amorphous Si64Na36 oxynitride with 18% N / ML-r2SCAN+rVV10 (remark: a learned potential made the glass) / formation energy: -2.4 eV atom⁻¹